Predictions of a model fitted to DFT for real and hypothetical materials (not simulated directly)

crystal  symmetry  case  theory  remark  (+1/0) charge transition level above the VBM [eV]
AgAsIn<sub>2</sub>S<sub>2</sub>  I-4m2  As-site Se  ML-hybrid DFT (HSE06)  further charges may be stable  0.77
YSc3Se6  P21/m  interstitial H  ML-hybrid DFT (HSE06)  further charges may be stable  1.12
S<sub>3</sub>SiSr  Pnma  missing S atom  ML-r2SCAN with HSE06 band edges  further charges may be stable  1.48
Al<sub>3</sub>NO<sub>3</sub>  R-3m  N-site S  ML-r2SCAN with HSE06 band edges  further charges may be stable  5.35
BaMo<sub>3</sub>O<sub>10</sub>  P2<sub>1</sub>/c  Mo-site Sb  ML-hybrid DFT (HSE06)  further charges may be stable  1.39
Ba3BeS4  P-43m  S on Ba's site  ML-hybrid DFT (HSE06)  further charges may be stable  0.76
O<sub>6</sub>ScY<sub>3</sub>  Cmc2<sub>1</sub>  Y-site Zr  ML-DD-RSH-CAM  further charges may be stable  5.77
Lu2B4O9  P-1  interstitial B  ML-DD-RSH-CAM  further charges may be stable  6.17
MgWMo2N6  R3m  N vacancy  ML-hybrid DFT (HSE06)  further charges may be stable  0.57
Li4ZnN2  R-3m  O on N's site  ML-hybrid DFT (HSE06)  further charges may be stable  2.06
IrS<sub>2</sub>  Pnma  S-site F  ML-DD-RSH-CAM  further charges may be stable  0.80
ordered ZnSn<sub>0.5</sub>Si<sub>0.5</sub>N<sub>2</sub>  Pmn2<sub>1</sub>  Zn-site Al  ML-hybrid DFT (HSE06)  further charges may be stable  2.53